ML-r2SCAN+rVV10 predicts that In3Tl3TaFr6Br21 (Fm-3m) has a density of states effective mass for electrons of 3.3 m₀.
ML-r2SCAN+SOC predicts that C24H14F12N4O8Rh2 (P-1) has an E_g (r2SCAN+SOC) of 1.84 eV.
ML-r²SCAN gives Ir3Eu7 (P6_3mc) a daylight transmission at 10 nm thickness of 30.3 %.
ML-r²SCAN predicts that Ra2Ca3P4 (P21/c) has a max. polar LO freq. of 333 cm-1.
ML-r²SCAN gives TaGa3TeSe2S (Cm) (300 K) a v_median of heat-carrying phonons of 1.67 km/s.
ML-r²SCAN predicts that PbGe3Se4 (Pm) (300 K) has a volumetric heat capacity at constant volume of 1.58 MJ/(m³ K).
ML-r2SCAN+rVV10 predicts that Ge2Bi2O7 (P-1) has a ρ of 7.18 g/cc.
ML-r2SCAN shifted to the HSE06 gap predicts that TiAlNaO4 (Pmc2_1) has a birefringence at 589 nm of 0.121.